Estimated by a model fitted to DFT

ML-estimated HSE06 gives the 1NN complex of interstitial Cr with Ti at a site normally held by Si in 4H-SiC a defect-pair binding energy for Ti_Si(0) + Cr_i(+2) → Ti_Si–Cr_i(+2) of 0.65 eV.
ML-HSE06 gives the Na_Be-H_i complex in wurtzite BeO a neutral complex dissociation energy of 6.6 eV.
surrogate HSE06 gives La on Si's site next to interstitial Cl in hafnon, HfSiO4 a complex binding energy for total charge +3 of 0.5 eV.
surrogate HSE06 predicts that P in place of one Ge atom paired with interstitial K in alpha-Ge has a binding energy, neutral complex from neutral partners of 0.13 eV.
estimated HSE06 gives the Mg_Hf-P_O pair in monoclinic HfO2 a pair binding energy (Mg_Hf(-2) + P_O(+5) → Mg_Hf–P_O(+3)) of 4.28 eV.
ML-estimated HSE06 predicts that N at an O site beside an Al_Cu substitution in cuprite Cu2O has a binding energy (attraction positive) for Al_Cu(+2) + N_O(-1) → Al_Cu–N_O(+1) of 1.68 eV.
ML-HSE06 predicts that the Ca-on-In substitution and one Zr atom in place of a host In atom side by side in cubic In2O3 has a charge-conserving binding energy for Ca_In(0) + Zr_In(+1) → Ca_In–Zr_In(+1) of 0.25 eV.
ML-predicted HSE06 gives Lu occupying one Al site and Na substituting for Al side by side in α-Al2O3 a binding energy in the neutral charge state of 0.51 eV.
surrogate HSE06 gives the nearest-neighbour pair of substitutional Ba on the Si site and C occupying one Si site in beta-Si3N4 a stabilization energy of the pair in Ba_Si(+1) + C_Si(+1) → Ba_Si–C_Si(+2) of 1.98 eV.
ML-predicted hybrid DFT (HSE06) predicts that Nb on Sc's site next to interstitial vanadium (V, which isn't a vacancy) in cubic Sc2O3 (Ia-3) has a binding energy (positive if they attract) (Nb_Sc(+1) + vanadium_i(+1) → Nb_Sc–vanadium_i(+2)) of 0.37 eV.
estimated HSE06 predicts that the Fe_Mg-Li_Mg pair in MgO (Fm-3m) has a binding energy (positive if they attract) (Fe_Mg(+2) + Li_Mg(-1) → Fe_Mg–Li_Mg(+1)) of 1.03 eV.
ML-estimated HSE06 gives the Sb_Si-Mn_i complex in diamond cubic Si (Fd-3m) a pair binding energy at total charge 0 of 0.2 eV.
ML-predicted HSE06 predicts that the nearest-neighbour configuration of the Na interstitial and one Te atom in place of a host O atom in rutile GeO2 has an equilibrium binding energy at the valence band's top of -0.82 eV.
surrogate HSE06 predicts that a complex of Cd substituting for Zr and N occupying one O site at nearest-neighbour separation in monoclinic ZrO2 (P21/c) has a neutral binding energy of 3.17 eV.
surrogate HSE06 predicts that the Ag_Ga-Li_i pair in β-Ga2O3 (C2/m) has a binding energy (attraction positive) for Ag_Ga(-2) + Li_i(+1) → Ag_Ga–Li_i(-1) of 1.34 eV.
surrogate HSE06 gives a complex of substitutional Ge on the C site and In at a site normally held by C at nearest-neighbour separation in C (Fd-3m) a binding energy of the 0 complex of -1.05 eV.
ML-predicted HSE06 gives the 1NN complex of an interstitial Ga atom with N at an interstitial site in wurtzite GaN a fixed-charge binding energy for Ga_i(+2) + N_i(+1) → Ga_i–N_i(+3) of 1.03 eV.
ML-predicted HSE06 predicts that the 1NN complex of the As_S substitutional defect with Cu at an interstitial site in bulk 2H-MoS2 has a neutral-state association energy of 1.59 eV.
estimated HSE06 gives interstitial C next to interstitial Cl in wurtzite AlN (P63mc) a binding energy of the pair in charge state +3 of -0.08 eV.
estimated HSE06 predicts that Au on Si's site next to a vacancy of Ge in zinc-blende SiGe (F-43m) (an ordered alloy) has a binding energy for Au_Si(-1) + v_Ge(-1) → Au_Si–v_Ge(-2) of 1.81 eV.
estimated HSE06 gives Ge substituting for B with a single Cl atom replacing As as its nearest neighbour in zinc-blende BAs a reaction energy gain for Cl_As(0) + Ge_B(+1) + e⁻ → Cl_As–Ge_B(0) of 0.91 eV.
ML-estimated HSE06 gives substitutional In on the W sublattice next to a missing S atom in bulk 2H-WS2 an energy released by the reaction In_W(-2) + v_S(0) → In_W–v_S(-2) of 0.55 eV.
surrogate HSE06 gives the 1NN complex of Lu occupying one Ga site with Li on the Zn sublattice in InGaZnO4 (P2/m) (an ordered alloy) a binding energy of the neutral pair of 0.16 eV.
ML-predicted HSE06 gives a C_i interstitial next to a F_i interstitial in α-quartz SiO2 (P3221) a binding energy when E_F lies at mid-gap of 2.01 eV.
ML-estimated HSE06 gives Nb on W's site next to Si on W's site in bulk 2H-WSe2 a binding energy associated with Nb_W(-1) + Si_W(-2) → Nb_W–Si_W(-3) of -0.91 eV.
ML-HSE06 predicts that the 1NN complex of Ti occupying one Zr site with Na on the Zr sublattice in zircon-type ZrSiO4 has a neutral binding energy of 0.36 eV.
estimated HSE06 predicts that a nearest-neighbor pair of a H_i interstitial and Cd substituting for Zn in zincite (ZnO) has a binding energy in the neutral charge state of 0.23 eV.
ML-predicted HSE06 gives a nearest-neighbor pair of substitutional Mn on the Zn sublattice and La substituting for Zn in zinc-blende ZnS (F-43m) a complex binding energy, La_Zn(+1) + Mn_Zn(0) → La_Zn–Mn_Zn(+1) of 0.16 eV.
estimated HSE06 predicts that interstitial Li and an interstitial H atom on neighbouring sites in zinc-blende BN has a binding energy of the neutral pair of 3.8 eV.
estimated HSE06 gives Ca on Ga's site next to interstitial Li in zinc-blende GaP (F-43m) a binding energy with the Fermi level at mid-gap of 0.53 eV.
ML-predicted HSE06 predicts that the Al_Sn-B_Sn complex in rutile SnO2 (P42/mnm) has a neutral binding energy of 1 eV.
ML-HSE06 predicts that P substituting for In paired with substitutional Si on the In site at nearest-neighbour distance in In0.5Ga0.5As, with In and Ga in alternate (001) planes (the real alloy is mostly random) has a binding energy, neutral complex from neutral partners of 0.16 eV.